Estimates for ideal, clean interfaces

| compound | functional | work of separation [J/m²] |
|---|---|---|
| P63/mmc Ti3Al(0001) on Pnma TiB(101) | ML-estimated r2SCAN+rVV10 | 4.6 |